Estimates for ideal, clean interfaces

When Mo₂N(101) (I4₁/amd) with a Ni₃Sn₄(001) (C2/m) overlayer is calculated with estimated r2SCAN+rVV10, the work per unit area to separate the interface into two free surfaces is 3.54 J/m^2.

We ran estimated r2SCAN+rVV10 on YSi₂(112̄0) (P6/mmm) with a Nb(110) (Im3̄m) overlayer and found that its work per unit area to separate the interface into two free surfaces is 3.11 J/m^2.

We ran estimated r2SCAN+rVV10 on Ga₂O₃(0001) (R3̄c) with a Ba₂TiSi₂O₈(100) (P4bm) overlayer and found that its work per unit area to separate the interface into two free surfaces is 1.25 J/m^2.

When BAs(110) (F4̄3m) with a HfO₂(100) (Pca2₁) overlayer is calculated with estimated r2SCAN+rVV10, the work per unit area to separate the interface into two free surfaces is 0.98 J/m^2.

We ran estimated r2SCAN+rVV10 on SrCN₂(011̄2) (R3̄m) with a Hf(0001) (P6₃/mmc) overlayer (remark: this method failed a lab check: work of separation) and found that its work per unit area to separate the interface into two free surfaces is 1.33 J/m^2.

We ran estimated r2SCAN+rVV10 on NbSe₂(0001) (P6₃/mmc) with a Cr₃Si(111) (Pm3̄n) overlayer and found that its work per unit area to separate the interface into two free surfaces is 2.58 J/m^2.

When W(110) (Pm3̄n) with a LaPb₃(100) (Pm3̄m) overlayer is calculated with estimated r2SCAN+rVV10, the work per unit area to separate the interface into two free surfaces is 2.74 J/m^2.

When MnPt(110) (P4/mmm) with a Pd₄S(100) (P4̄2₁c) overlayer is calculated with estimated r2SCAN+rVV10, the work per unit area to separate the interface into two free surfaces is 3.48 J/m^2.

When P-6m2 TaN(10-11) on Fm-3m Rh2P(110) is calculated with estimated r2SCAN+rVV10, the work per unit area to separate the interface into two free surfaces is 4.04 J/m^2.

We ran estimated r2SCAN+rVV10 on TlCl(110) (Pm3̄m) with a GaAs(100) (F4̄3m) overlayer and found that its work per unit area to separate the interface into two free surfaces is 0.59 J/m^2.

We ran estimated r2SCAN+rVV10 on P63/mmc MoSe2(0001) on Fm-3m Ba2MgWO6(111) and found that its work per unit area to separate the interface into two free surfaces is 0.44 J/m^2.

We ran estimated r2SCAN+rVV10 on P63/mmc Nb4AlC3(0001) on R-3m Th3N4(0001) (remark: this method failed a lab check: work of separation) and found that its work per unit area to separate the interface into two free surfaces is 2.62 J/m^2.

When TiH₂(112) (I4/mmm) with a LiTl(100) (Pm3̄m) overlayer is calculated with estimated r2SCAN+rVV10, the work per unit area to separate the interface into two free surfaces is 1.32 J/m^2.

We ran estimated r2SCAN+rVV10 on MgCN₂(011̄2) (R3̄m) with an In(001) (I4/mmm) overlayer (remark: this method failed a lab check: work of separation) and found that its work per unit area to separate the interface into two free surfaces is 0.34 J/m^2.

When I4/mcm Mo5Si3(110) on Pm-3m Rb3AuO(110) is calculated with estimated r2SCAN+rVV10 (remark: this method failed a lab check: work of separation), the work per unit area to separate the interface into two free surfaces is 1.1 J/m^2.

We ran estimated r2SCAN+rVV10 on the interface between Ni(001) and Ta₃N₅(110) (pseudobrookite structure) (remark: this method failed its lab check) and found that its reversible work per unit area to separate the interface into two free surfaces is 2.48 J/m^2.

When Na₂S(110) (Fm3̄m) with a ScRh₃(110) (Pm3̄m) overlayer is calculated with estimated r2SCAN+rVV10 (remark: this method failed a lab check: work of separation), the work per unit area to separate the interface into two free surfaces is 1.26 J/m^2.

We ran estimated r2SCAN+rVV10 on InSe(0001) (R3m) with a TaVO₅(100) (Pnma) overlayer and found that its work per unit area to separate the interface into two free surfaces is 0.15 J/m^2.

When Fddd TiGe2(111) on R-3m Bi(0001) is calculated with estimated r2SCAN+rVV10, the work per unit area to separate the interface into two free surfaces is 0.65 J/m^2.

When MgNb₂O₆(100) (Pbcn) with a Cu(110) (Fm3̄m) overlayer is calculated with estimated r2SCAN+rVV10 (remark: this method failed a lab check: work of separation), the work per unit area to separate the interface into two free surfaces is 1.24 J/m^2.

We ran estimated r2SCAN+rVV10 on P-3m1 Co2AlSi2(0001) on R-3m RbHoO2(10-14) (remark: this method failed a lab check: work of separation) and found that its work per unit area to separate the interface into two free surfaces is 1.06 J/m^2.

We ran estimated r2SCAN+rVV10 on Fm-3m KBr(100) on P-3m1 Nd2O2S(0001) and found that its work per unit area to separate the interface into two free surfaces is 0.32 J/m^2.

When NaCl(100) (Fm3̄m) with a MgMoN₂(101̄2) (P6₃/mmc) overlayer is calculated with estimated r2SCAN+rVV10, the work per unit area to separate the interface into two free surfaces is 0.37 J/m^2.

We ran estimated r2SCAN+rVV10 on P63/mmc Zr2InN(0001) on P4/nmm LaCuOS(001) (remark: this method failed a lab check: work of separation) and found that its work per unit area to separate the interface into two free surfaces is 2.65 J/m^2.